| compound | space group | system | method | remark | result |
|---|---|---|---|---|---|
| GeS2 | P21/c, No. 14 | Ge-site Li | ML-DFT-HSE06 | further charges may be stable | (0/1−) defect level above the top of the valence band 1.54 eV |
| K5Na5Nb2O10 | P42/mmc, No. 131 | - | ML-r2SCAN+U and HSE06 | - | ion-clamped dielectric constant 2.67 |
| RbVS3 | Pbcm | at 300 K | ML-DFT-r2SCAN | - | lattice thermal conductivity without isotope scattering 0.79 W/(m·K) |
| Y3NS2(01-14) | P-3m1, No. 164 | - | ML-DFT-r2SCAN | - | surface energy γ 0.84 J m⁻² |
| BaFeOTe | Cmc21 | - | ML-DFT-HSE06 | - | ion-clamped dielectric constant 5.54 |
| K0.5Ag0.5NbO3/PbTiO3 heterojunction (substrate: SrTiO3(001)) | - | - | an ML model of a dielectric-dependent hybrid with spin–orbit coupling | this method failed a lab check | conduction band offset Ec(second layer) − Ec(first layer) 0.46 eV |
| Ba3In2O6 | R-3c | La on Ba's site | ML-r2SCAN with HSE06 band edges | further charges may be stable | (1+/0) defect level above the top of the valence band 3.33 eV |
| Hf2Se(0 1 0) | Pnnm, No. 58 | - | ML-r2SCAN+rVV10 | - | work function Φ 3.94 eV |
| TaIr2Zn | I4/mmm | - | ML-DFT-r2SCAN | - | predicted band-gap energy 0.00 eV |
| cubic TiN(100)/cubic CuI(110) stack | - | - | ML-r2SCAN+rVV10 with HSE06 band edges | this method failed a lab check | n-type SBH 1.02 eV |
| KBaAsO4(2 0 1) | Pnma, No. 62 | - | ML-DFT-r2SCAN | - | surface energy γ 0.57 J m⁻² |
| MgIn5Sn4(1 1 3) | P4/mmm, No. 123 | - | ML-RPBE | - | adsorption energy of atomic hydrogen at the GGA-RPBE level 0.44 eV |
| K2Rb4V6Ni3O21 | Pmn21 | - | ML-r2SCAN+U | - | E_f -2.25 eV atom⁻¹ |
| KNa3Zn4Co4H24 | R3 | - | ML-DFT-r2SCAN | - | ion-clamped dielectric constant 3.91 |
| amorphous Si62Al38 oxynitride with 76% N | - | - | ML-r2SCAN with HSE06's shift | a learned potential made the glass; this method failed a lab check | predicted optical band gap (Tauc) 4.72 eV |
| Sc-doped Pd at 500 K | - | - | ML-DFT-r2SCAN | - | GB segregation free energy -0.09 eV |
| La5Ac3O12 | I212121, No. 24 | - | ML-DFT-r2SCAN | - | ε(0) 17.3 |
| YV3O9 | R-3c, No. 167 | diffusion of interstitial Y, ion charge: 3, path: the easiest | ML-r2SCAN on a learned potential's paths | - | Em 1.52 eV |
| GaCCl6F | P-1, No. 2 | - | ML-DFT-r2SCAN | - | ε∞ (r2SCAN) 2.51 |
| PrOBr | P4/nmm, No. 129 | Br-site S | ML-r2SCAN+rVV10 with HSE06 band edges | further charges may be stable; 4f levels left out | (0/1−) defect level above the top of the valence band 1.81 eV |
| Ge4SeS3 | P-1 | As on Se's site | ML-r2SCAN+rVV10 with HSE06 band edges | further charges may be stable | (0/1−) defect level above the top of the valence band 0.18 eV |
| KErS2 | C2/c, No. 15 | Er-site Nb | ML-DD-RSH-CAM | further charges may be stable; 4f levels left out | (0/1−) defect level above the top of the valence band 3.48 eV |
| BiInSe3 | R3m | Mg on In's site | ML-r2SCAN+rVV10 with HSE06 band edges | further charges may be stable | (0/1−) defect level above the top of the valence band 0.00 eV |
| RbLiC2 | P4/nmm, No. 129 | C-site Si | ML-DFT-HSE06 | further charges may be stable | (1+/0) defect level above the top of the valence band 1.69 eV |
| a-Te74Sb26 | - | - | ML-r2SCAN+rVV10 | a learned potential made the glass | E_form 0.04 eV atom⁻¹ |
| columbite-type CdV2O6(1 0 0) | - | from the bulk band edges | ML-DFT-HSE06 | - | ionization energy 8.05 eV |
| Sr2Ge | Fm-3m, No. 225 | diffusion of interstitial Ge, path: the easiest | ML-HSE06 on a learned potential's paths | - | Em 0.95 eV |
| two-layer TaThSe4 slab | - | - | ML-r2SCAN+rVV10 | this method failed a lab check | separation work 0.303 J m⁻² |
| Th15Ge8Pb12Au15 | Imm2 | - | ML-DFT-r2SCAN | - | predicted band-gap energy 0.00 eV |
| Hg0.625Cd0.375Se0.3125Te0.6875/CdSe heterojunction (substrate: ZnTe(001)) | - | - | ML-HSE06 with spin–orbit coupling | this method failed a lab check | valence band offset Ev(first layer) − Ev(second layer) 0.97 eV |
| SiAsO | Pnna | - | ML-G0W0 with spin-orbit coupling | - | predicted band-gap energy 3.74 eV |
| ZnB9As | R-3m, No. 166 | neutral vacancy on the B sublattice, B-rich regime | ML-DFT-r2SCAN | - | ΔEf 3.59 eV |